# Estimates from a network trained on simulations for real and hypothetical materials (not calculations)

1. β-(Al0.375Ga0.625)2O3/β-Al1.5In0.25Ga0.25O3 heterostructure, coherently strained to (−201)-oriented β-Al2O3: an ML model of a dielectric-dependent hybrid with spin–orbit coupling (remark: this method failed a lab check) hole barrier from the first layer into the second -0.03 eV
2. La0.5Bi0.5Sc0.5Y0.5O3/PbZr0.75Ti0.25O3 heterostructure, coherently strained to (001)-oriented SrHfO3: an ML model of a dielectric-dependent hybrid with spin–orbit coupling (remark: this method failed a lab check) hole barrier from the first layer into the second -0.15 eV
3. KTa0.5Nb0.5O3/BaZrO3 heterostructure, coherently strained to (001)-oriented PbZr0.75Ti0.25O3: an ML model of a dielectric-dependent hybrid with spin–orbit coupling (remark: this method failed a lab check) hole barrier from the first layer into the second 0.43 eV
4. β-AlIn0.25Ga0.75O3/β-Al0.5In0.5GaO3 heterostructure, coherently strained to (001)-oriented β-Al0.75Ga1.25O3: an ML model of a dielectric-dependent hybrid with spin–orbit coupling (remark: this method failed a lab check) hole barrier from the first layer into the second -0.41 eV
5. KNbO3/CaSn0.5Ge0.5O3 heterostructure, coherently strained to (001)-oriented SrTiO3: an ML model of a dielectric-dependent hybrid with spin–orbit coupling (remark: this method failed a lab check) hole barrier from the first layer into the second 0.51 eV
6. β-Al0.5In0.5GaO3/β-(Al0.625Ga0.375)2O3 heterostructure, coherently strained to (001)-oriented β-Al1.25In0.5Ga0.25O3: an ML model of a dielectric-dependent hybrid with spin–orbit coupling (remark: this method failed a lab check) hole barrier from the first layer into the second 0.40 eV
7. KTaO3/CaTiO3 on NaTa0.25Nb0.75O3(001): an ML model of a dielectric-dependent hybrid with spin–orbit coupling (remark: this method failed a lab check) hole barrier from the first layer into the second -0.29 eV
8. Ca0.5Pb0.5TiO3/LaAl0.5Lu0.5O3 on K0.5Ag0.5TaO3(001): an ML model of a dielectric-dependent hybrid with spin–orbit coupling (remark: this method failed a lab check) hole barrier from the first layer into the second 1.03 eV
9. PbGeO3/CaSnO3 heterostructure, coherently strained to (001)-oriented La0.5Bi0.5Ga0.75Sc0.25O3: an ML model of a dielectric-dependent hybrid with spin–orbit coupling (remark: this method failed a lab check) hole barrier from the first layer into the second 1.58 eV
10. KTaO3/Ba0.5Pb0.5ZrO3 heterostructure, coherently strained to (001)-oriented BaZr0.75Sn0.25O3: an ML model of a dielectric-dependent hybrid with spin–orbit coupling (remark: this method failed a lab check) hole barrier from the first layer into the second -0.29 eV
11. LaGaO3/Sr0.5Pb0.5SnO3 heterostructure, coherently strained to (001)-oriented SrSnO3: an ML model of a dielectric-dependent hybrid with spin–orbit coupling (remark: this method failed a lab check) hole barrier from the first layer into the second -0.43 eV
12. β-Al0.75In0.25GaO3/β-Al0.5In0.5GaO3 heterostructure, coherently strained to (−201)-oriented β-Al0.25Ga1.75O3: an ML model of a dielectric-dependent hybrid with spin–orbit coupling (remark: this method failed a lab check) hole barrier from the first layer into the second -0.37 eV
13. Sr0.5Pb0.5Sn0.75Ti0.25O3/CaTiO3 heterostructure, coherently strained to (001)-oriented BaSnO3: an ML model of a dielectric-dependent hybrid with spin–orbit coupling (remark: this method failed a lab check) hole barrier from the first layer into the second 0.34 eV
14. CaSnO3/NaSbO3 on LaYO3(001): an ML model of a dielectric-dependent hybrid with spin–orbit coupling (remark: this method failed a lab check) hole barrier from the first layer into the second -0.22 eV
15. β-Ga2O3/β-(In0.25Ga0.75)2O3 heterostructure, coherently strained to (001)-oriented β-Ga2O3: an ML model of a dielectric-dependent hybrid with spin–orbit coupling (remark: this method failed a lab check) hole barrier from the first layer into the second -0.12 eV
16. La0.5Bi0.5Sc0.25Lu0.75O3/BaSnO3 heterostructure, coherently strained to (001)-oriented SrZr0.75Sn0.25O3: an ML model of a dielectric-dependent hybrid with spin–orbit coupling (remark: this method failed a lab check) hole barrier from the first layer into the second 1.48 eV
17. CaZrO3/KSbO3 heterostructure, coherently strained to (001)-oriented NdGaO3: an ML model of a dielectric-dependent hybrid with spin–orbit coupling (remark: this method failed a lab check) hole barrier from the first layer into the second 0.23 eV
18. AgTa0.75Sb0.25O3/NaNb0.25Sb0.75O3 heterostructure, coherently strained to (001)-oriented PrScO3: an ML model of a dielectric-dependent hybrid with spin–orbit coupling (remark: this method failed a lab check) hole barrier from the first layer into the second 0.70 eV
19. CaZr0.25Hf0.75O3/NaNbO3 heterostructure, coherently strained to (001)-oriented SrTiO3: an ML model of a dielectric-dependent hybrid with spin–orbit coupling (remark: this method failed a lab check) hole barrier from the first layer into the second -0.23 eV
20. Sr0.5Pb0.5TiO3/PbZr0.25Ge0.75O3 heterostructure, coherently strained to (001)-oriented NdGaO3: an ML model of a dielectric-dependent hybrid with spin–orbit coupling (remark: this method failed a lab check) hole barrier from the first layer into the second 0.37 eV
21. AgNbO3/Ba0.5Pb0.5SnO3 heterostructure, coherently strained to (001)-oriented SrTiO3: an ML model of a dielectric-dependent hybrid with spin–orbit coupling (remark: this method failed a lab check) hole barrier from the first layer into the second 0.63 eV
22. Y0.5Bi0.5ScO3/LaScO3 heterostructure, coherently strained to (001)-oriented KTaO3: an ML model of a dielectric-dependent hybrid with spin–orbit coupling (remark: this method failed a lab check) hole barrier from the first layer into the second 0.91 eV
23. β-(Al0.75In0.25)2O3/β-(In0.25Ga0.75)2O3 heterostructure, coherently strained to (001)-oriented β-In0.25Ga1.75O3: an ML model of a dielectric-dependent hybrid with spin–orbit coupling (remark: this method failed a lab check) hole barrier from the first layer into the second -0.37 eV
24. β-Ga2O3/β-AlIn0.25Ga0.75O3 heterostructure, coherently strained to (−201)-oriented β-Al1.25In0.5Ga0.25O3: an ML model of a dielectric-dependent hybrid with spin–orbit coupling (remark: this method failed a lab check) hole barrier from the first layer into the second 0.06 eV